Approximate values from a learned model for real and hypothetical materials:

ML-DFT-r2SCAN run on CoO6P2 in No. 15 finished: electronic permittivity by r2SCAN = 2.87
ML-r²SCAN+rVV10 with HSE06 band edges run on cubic BP(110) on β-Mg2Si(110) finished: valence offset (film less substrate) = -0.27 eV
ML-r²SCAN with HSE06 band edges run on LaC2 on diamond(111) (remark: this method failed a lab check) finished: electron barrier = 4.08 eV
ML-r²SCAN+rVV10 with HSE06 band edges run on Fd-3m C(100) on P63mc ZnO(11-20), fit 4 finished: valence offset (film less substrate) = 1.52 eV